Machine-learning estimates, not calculations

compound  method  remark  interfacial work of separation [J m⁻²]
Rh(100)/MgAu(100)  ML-predicted r²SCAN+rVV10  -  3.69
Sr(001) on TaN-ended TaN(0001) (ε-TaN structure)  ML-predicted r²SCAN+rVV10  this method has passed no lab check, and failed one on pairs that react  2.48
Fm-3m LiF(100) on P-4m2 AlInP2(112) [zincblende (110)]  ML-predicted r²SCAN+rVV10  -  0.43
ErMg(111)/Cu₃Al(100)  ML-predicted r²SCAN+rVV10  -  2.74